Estimated by a model fitted to DFT

Q: What does ML-r2SCAN+rVV10 give for tetragonal Ti5Te4(110) with a tetragonal MoO2(100) overlayer?
A: The ideal work of separation (W_sep) is 1.06 J m-2.

Q: What does ML-r2SCAN+rVV10 give for Pm-3m Ni3Si(111) on P6422 TaSi2(0001)?
A: The ideal work of separation (W_sep) is 4.98 J m-2.

Q: What does ML-r2SCAN+rVV10 give for cubic ZnGa2O4(100) with a tetragonal KN3(001) overlayer?
A: The ideal work of separation (W_sep) is 1.31 J m-2.

Task: estimate the ML-r2SCAN+rVV10 result for orthorhombic BaPd(010) with a cubic Fe(110) overlayer.
Answer: ideal work of separation (W_sep) 1.47 J m-2

Task: estimate the ML-r2SCAN+rVV10 result for cubic K2SnCl6(100) with a tetragonal IrO2(110) overlayer (remark: this method failed a lab check: work of separation).
Answer: ideal work of separation (W_sep) 0.85 J m-2

Task: estimate the ML-r2SCAN+rVV10 result for cubic Na2O(111) with a hexagonal Ti(0001) overlayer (remark: this method failed a lab check: work of separation).
Answer: ideal work of separation (W_sep) 1.06 J m-2

Task: estimate the ML-r2SCAN+rVV10 result for orthorhombic Sc2Te3(001) with a hexagonal LaCu2(10-10) overlayer (remark: this method failed a lab check: work of separation).
Answer: ideal work of separation (W_sep) 1.45 J m-2

Task: estimate the ML-r2SCAN+rVV10 result for tetragonal MgTa2O6(100) with a tetragonal CuBS2(110) overlayer.
Answer: ideal work of separation (W_sep) 0.3 J m-2

Task: estimate the ML-r2SCAN+rVV10 result for Cmcm HfSi2(001) on Cmcm CaAg(001).
Answer: ideal work of separation (W_sep) 1.79 J m-2

Q: What does ML-r2SCAN+rVV10 give for orthorhombic ZrGe(110) with a hexagonal Pm(0001) overlayer?
A: The ideal work of separation (W_sep) is 2.42 J m-2.

Q: What does ML-r2SCAN+rVV10 give for cubic YPt3(100) with a cubic Al(111) overlayer?
A: The ideal work of separation (W_sep) is 4.49 J m-2.

Task: estimate the ML-r2SCAN+rVV10 result for P63/mmc Cd(0001) on I4/mcm Ta2B(001).
Answer: ideal work of separation (W_sep) 2.49 J m-2

Task: estimate the ML-r2SCAN+rVV10 result for hexagonal Zr(10-10) with a hexagonal ThIr5(10-10) overlayer.
Answer: ideal work of separation (W_sep) 6 J m-2

Q: What does ML-r2SCAN+rVV10 give for rhombohedral Sb(01-15) with a cubic ErSb(100) overlayer?
A: The ideal work of separation (W_sep) is 0.53 J m-2.

Task: estimate the ML-r2SCAN+rVV10 result for rhombohedral Ba3Nb2O8(0001) with an orthorhombic Ta5B6(010) overlayer (remark: this method failed a lab check: work of separation).
Answer: ideal work of separation (W_sep) 0.47 J m-2

Task: estimate the ML-r2SCAN+rVV10 result for hexagonal LaZn5(11-21) with a monoclinic NbSb2(10-1) overlayer.
Answer: ideal work of separation (W_sep) 1.64 J m-2